README: all listed values are machine-learned estimates of what the stated method would give and should not be cited as calculations or measurements. Some random noise has been added.

For the PdCu/Ge (001) heterointerface hosting the P-on-Ge substitution (remark: an idealized interface), the ML-estimated r²SCAN dopant segregation energy is -1.5 eV.
Based on ML-estimated r²SCAN, the bulk-to-interface transfer energy (dopant energy at the best interface site minus that in the semiconductor) for the Be-on-Si substitution at the SiGe (001) face beneath a layer of MoB (relaxed from COD 9008953) (remark: an idealized interface) is estimated at -1.8 eV.
Method: ML-estimated r²SCAN; property: segregation energy; structure: one Na atom in an interstitial position at the plane of contact between a-Y0.8Al0.2O1.5 and Si (001) (remark: an idealized interface; a learned potential made the glass); value: -2.5 eV.
ML-estimated r²SCAN segregation energy (energy change on moving the dopant from inside the semiconductor to its most stable interface site) for the Mg_Ge substitutional defect placed at the V3Ge (relaxed from COD 1538974)-on-Ge (110) interface (remark: an idealized interface): -1.56 eV.
At the ML-estimated r²SCAN level, the bulk-to-interface segregation energy for B substituting for Si in the interfacial region of NbPt2/SiGe (110) (remark: an idealized interface) is -0.5 eV.
The predicted interface segregation energy (referenced to the dopant inside the semiconductor, negative if the best interface site attracts it) for the Pd_i defect at the a-Ta0.9Nb0.1O2.5/Si (001) interface (remark: an idealized interface; a learned potential made the glass), using ML-estimated r²SCAN, is about -0.2 eV.
ML-estimated r²SCAN interface segregation energy (lowest-energy interface site minus semiconductor bulk site) for a single Ge atom replacing Si at the plane of contact between Zr5Pb3 and Si (001) (remark: an idealized interface): about -0.25 eV.
When Bi occupying one Si site at the Si (110) face beneath a layer of Ag (fcc) (remark: an idealized interface) is treated with ML-estimated r²SCAN, the segregation energy per atom (most stable interface position minus a position inside the semiconductor) is -1.4 eV.
Checked the ML-estimated r²SCAN segregation energy for Se on the Si sublattice at the junction of LaGe and Si (001) (remark: an idealized interface) and got -3.2 eV.
Modelling an extra W atom between lattice sites at the Re (hcp)/SiGe (001) interface (remark: an idealized interface) with ML-estimated r²SCAN, one finds that the segregation energy is -3.0 eV.
The ML-estimated r²SCAN value of the dopant segregation energy for interstitial H at the Si (111) face beneath a layer of ZrGe (FeB type) (remark: an idealized interface) is about -0.92 eV.
In ML-estimated r²SCAN, the dopant segregation energy associated with Sb at a site normally held by Ge at the interface of Ge (110) with an overlayer of Tl (remark: an idealized interface) is -1.22 eV.
The predicted interfacial dopant segregation energy for an interstitial Zn atom placed at the YIn3-on-Si (001) interface (remark: an idealized interface), using ML-estimated r²SCAN, is -1.7 eV.
